Q: What does ML-r²SCAN give for Mg4Mn3Cu (space group R-3m)?
A: The formation energy is 0.07 eV/atom.

Task: estimate the ML-r²SCAN result for ErSi2 (space group I41/amd).
Answer: formation energy -0.54 eV/atom

Task: estimate the ML-r²SCAN+U result for the potassium cerium cobalt fluoride KCeCoF<sub>6</sub> (space group P-31c).
Answer: formation energy -3.38 eV/atom

Q: What does ML-r²SCAN give for the Rh-Al compound Rh<sub>2</sub>Al<sub>3</sub> (space group P-3m1)?
A: The formation energy is -0.90 eV/atom.

Q: What does ML-r²SCAN give for Sc3Ni8Sb (space group R3m)?
A: The formation energy is -0.44 eV/atom.

Task: estimate the ML-r²SCAN result for the cesium potassium titanium oxide Cs<sub>3</sub>KTiO<sub>4</sub> (space group P-1).
Answer: formation energy -2.22 eV/atom

Task: estimate the ML-r²SCAN+U result for the copper zinc iron oxide Cu<sub>2</sub>ZnFeO<sub>5</sub> (space group C2/m).
Answer: formation energy -1.13 eV/atom

Task: estimate the ML-r²SCAN+rVV10 result for K<sub>2</sub>Ba<sub>4</sub>Ag<sub>19</sub>Bi<sub>2</sub>Au (space group Cm).
Answer: formation energy -0.21 eV/atom